Estimated by a model fitted to DFT

According to ML-predicted HSE06, an Y-on-Hf substitution paired with an Ag-on-Hf substitution in m-HfO<sub>2</sub> (remark: shallow levels aren't counted) has a transition level below conduction band (-1/-2) of 4.44 eV. According to ML-HSE06, a N interstitial paired with a Fe-on-Zn substitution in wurtzite ZnO (remark: shallow levels aren't counted) has a transition level below conduction band (0/-1) of 0.19 eV.